Machine-learned estimates follow: all values approximate what the named method would give, and none is a calculation or measurement. Some random noise has been added.

Within the ML-r2SCAN approximation, the bulk-to-interface segregation energy for B on the Si sublattice where ErAu meets Si(111) (remark: an idealized interface) takes the value about -0.75 eV.
For Fe on the Si sublattice and substitutional Ca on the Si site on neighbouring sites in SiGe, ordered as zinc blende (the real alloy is random) (remark: all defects neutral), we find the ML-HSE06 pairwise binding energy to be 0.9 eV.
As for orthorhombic perovskite-type CaTiO3(100) covered first with Mg at a coverage of 0.92 ML and then with Rh(001) (remark: this method failed a lab check: a work of adhesion's change between two substrates), the work of adhesion (energy per area to part the interface into relaxed surfaces, leaving the impurity where the energy is lower) with ML-r2SCAN+rVV10 comes out at 1.46 J/m².
For reference, the ML-r2SCAN work of separation for Sn(100) on litharge-type SnO(001) with 8.5e14 atoms/cm² of H trapped beneath the film (remark: not checked against measurements) is about 0.1 J/m2.
Within the ML-HSE06 approximation, the stepwise interstitial binding energy for Cl at an interstitial site added to a single Be3V defect in germanium (remark: all defects neutral) takes the value about 4.9 eV.
For the defect binding energy (pair and separate parts all uncharged, positive means bound) for a pair of adjacent defects in rhombohedral LaAlO3 comprising one Ni atom in place of a host Al atom and the F_i defect, the ML-HSE06 value is 0.46 eV.
Result for a film of Ir(001) on ruthenium diboride-type RuB2(110) with B at an areal density of 4.6 nm^-2 at the interface (remark: not checked against measurements), ML-r2SCAN level, relaxed work of separation (cost per unit area of detaching the film, with the impurity on the more favourable face): 3.5 J/m2.
ML-r2SCAN+rVV10 relaxed separation work for the Sb(0001)/monazite-type LaPO4(010) interface with N at a coverage of 0.38 ML (remark: this method failed a lab check: a work of adhesion's change between two substrates): 0.23 J/m².
With ML-HSE06, the binding energy (cost of moving the two defects far apart, all species neutral) for hafnon, HfSiO4 with a single C atom replacing O sitting right next to the Be-on-Si substitution is 3.22 eV.
Q: What is the ML-r2SCAN+rVV10 separation energy per unit area (after relaxation, impurity kept on the side that minimizes the energy) for Be(0001) bonded to Ti-ended aluminium diboride-type TiB2(0001) with S at a coverage of 1/4 ML in between (remark: this method has passed no lab check, and failed one on pairs that react)? A: 0.8 J/m2.
The ML-HSE06 functional places the pair binding energy (neutral charge states, negative if unbound) for the Bi-on-O substitution with the Hf_i defect as its nearest neighbour in La2O3 at about 3.2 eV.
